amorphous Si78Zr15In7 oxynitride with 62% N | ML-r²SCAN+rVV10 (remark: a learned potential made the glass) | Young's modulus: 165 GPa
orthorhombic In₂Cu₉SnAu₄ [Fmmm] | ML-r²SCAN | predicted band gap: 0.0 eV
hexagonal Mn₃In [P6₃/mmc] | ML-r²SCAN (remark: without LO-TO splitting) | top optical phonon: 226 cm⁻¹
tetragonal niobium(V) oxide [I4/mmm] | ML-r²SCAN | electronic permittivity: 4.9
non-crystalline Nb₀.₆₆Al₀.₁₇Ta₀.₁₇OxNy (N/(N+O) = 0.35) | ML-r²SCAN+rVV10 (remark: a learned potential made the glass) | Young's modulus: 127 GPa
CsSc(HPO4)2 [P21/c] | ML-r²SCAN | shear modulus: 26 GPa
(111) triclinic BeInAsTe surface [P1̄] | ML-r²SCAN+rVV10 | ionization potential: 5.3 eV
Rb3P [P63/mmc] | ML-HSE06 | electronic permittivity: 6.0
triclinic Si₄Ni₈Sb₇Mo₇P₃ [P1] | ML-r²SCAN | bulk modulus: 154 GPa
tetragonal Na₃LiZr₂O₆ [P4/nnc] | ML-r²SCAN | hole mass: 2.4 m_e
(100) cubic NiCo₅S₈ surface [F4̄3m] | ML-r²SCAN+D4 | work function: 5.5 eV
rhombohedral Bi₃ScS₆ [R3̄], neutral S vacancy defect, S-rich | ML-r²SCAN+rVV10 | defect formation energy: 2.0 eV
Ti3V4CoIr2Au3 [Cm] | ML-r²SCAN | energy of formation: -0.4 eV per atom
a-Fe₆₂P₂₆Ta₁₂ | ML-r²SCAN (remark: a learned potential made the glass) | density: 8.6 g/cm³
In3Ag2Pt2 [P6/m], (10-10) surface | ML-r²SCAN | work function: 4.3 eV
Sb3SeBr4Cl3 [P3m1], neutral Se vacancy, Se-rich | ML-r²SCAN+rVV10 | defect formation energy: 2.1 eV
trigonal Li₆PuZr₂N₆ [P3̄1m] | ML-r²SCAN | bulk modulus: 129 GPa
(0001) rhombohedral W₄As₂Te₇ surface [R3̄m], from the bulk band edges | ML-HSE06 | ionization potential: 4.8 eV
orthorhombic AgNbTiS₄ [Cmcm] | ML-r²SCAN+rVV10 | predicted band gap: 0.0 eV
MgCuSn2 [Cmcm] | ML-PBEsol + spin-orbit coupling | resistivity at 300 K: 19 μΩ cm
Sc12MnN7 [R-3] | ML-r²SCAN | energy of formation: -1.4 eV per atom
a-SiO₂/(Ta,Sc)Ox/a-HfO₂ (Ta:Sc = 75:25 in the interlayer) | ML-r²SCAN (remark: a learned potential made the glass; this method failed a lab check; the HfO2 is largely crystalline) | threshold shift: -0.12 V
FrKV2O5F2 [Iba2] | ML-r²SCAN | mean electron mass: 3 electron masses
Nb2SnB2 [Immm], (013) surface | ML-r²SCAN+rVV10 | surface energy: 1.9 J/m²